K₂Li(NH₂)₃ (space group P4₂/m), (100) face, from the bulk band edges
functional: ML-HSE06
ionization potential: 4.02 eV

SrCaCu₄Al₂ (space group P6̄m2)
functional: ML-r²SCAN
plasma frequency: 5.68 eV

amorphous SiO₂/HfO₂ with a mixed-oxide dipole layer (50% Ca, 50% Sn)
functional: ML-r²SCAN
remark: a learned potential made the glass; this method failed a lab check; the HfO2 is largely crystalline
threshold shift: -0.467 V

CoRhGe (space group Pmc2₁)
functional: ML-r²SCAN
shear modulus: 70 GPa